Surrogate-model predictions

Formula	Theory	Remark	Work of separation [J/m²]
Sc(0001) on Al-ended AlB2(0001) (aluminium diboride structure)	ML-estimated r2SCAN+rVV10	this method has passed no lab check, and failed one on pairs that react	3.1
FeNi3(110) (Pm-3m)/SrMoO4(112) (I4_1/a) junction	ML-estimated r2SCAN+rVV10	this method failed a lab check: work of separation	1.2